{"compound": "Co(0001) on Nb2C(01−11) (anti-CdI2 structure)", "method": "ML-r²SCAN+rVV10", "remark": "this method failed a lab check", "effective work of adhesion min(W_sep, 2γ_metal) [J/m²]": 3.92}
{"compound": "ZnIn4Al2SiP8", "space_group": "P2", "method": "ML-hybrid DFT (HSE06)", "estimated band gap with SOC [eV]": 2.19}
{"compound": "ordered Ba0.5Ca0.5MnO3", "space_group": "P63/mmc", "system": "at 300 kelvin", "method": "ML-r²SCAN+U", "median free path ℓ of the phonons that carry heat [nm]": 12.0}
{"compound": "TiPo3O6", "space_group": "Cmmm", "method": "ML-r²SCAN+U", "minimum Drude plasma frequency over polarization directions [eV]": 0.89}
{"compound": "Al4TiSe8", "space_group": "C2/m", "method": "ML-r²SCAN + SOC", "spin-orbit-induced spin splitting in the conduction band [meV]": 0.0}
{"compound": "Rb2BaPaSe4", "space_group": "P2/m", "method": "ML-r²SCAN+rVV10 shifted to the HSE06 gap", "lowest photon energy with direct absorption coefficient α_dir ≥ 1 μm⁻¹ [eV]": 2.64}
{"compound": "CaSe2", "space_group": "C2/c", "method": "ML-DFT (r2SCAN)", "r2SCAN-calculated gap in the absence of spin-orbit effects [eV]": 0.71}
{"compound": "Sr4Mg3Pd2", "space_group": "C2/m", "method": "ML-DFT (r2SCAN)", "reflectance at 633 nm [%]": 68.8}